Estimated by a model fitted to DFT

estimated r²SCAN+rVV10 run on Pnma InSbS3(001) on R-3m KNdTe2(0001) finished: interfacial work of separation = 0.46 J m-2
estimated r²SCAN+rVV10 run on I4/m Hf5Te4(100) on F-43m YPtSb(110) (remark: this method failed a lab check: work of separation) finished: interfacial work of separation = 1.2 J m-2